Estimated by a model fitted to DFT

[ML-hybrid DFT (HSE06)] fluorite CaF₂, Si_{Ca}-Sr_{Ca} associate (remark: shallow levels aren't counted): transition level ε(2+/0) measured from the VBM = 6.51 eV
[ML-predicted hybrid DFT (HSE06)] cuprite Cu₂O, V_{O}-Beᵢ associate (remark: shallow levels aren't counted): transition level ε(2+/1+) measured from the VBM = 1.09 eV